Estimates for ideal, clean interfaces

| Compound | Functional | Remark | Work of separation [J/m²] |
|---|---|---|---|
| PdSb<sub>2</sub>(110) deposited on In<sub>2</sub>Si<sub>2</sub>O<sub>7</sub>(110) | ML-r2SCAN+rVV10 | this method failed a lab check: work of separation | 0.86 |